Properties predicted by machine learning for materials that may not exist (not first-principles results):

amorphous Sb-Te-As (29 at.% Te and 27 at.% As, balance Sb); ML-r2SCAN+rVV10 (remark: a learned potential made the glass); formation energy per atom (E_form) 0.1 eV per atom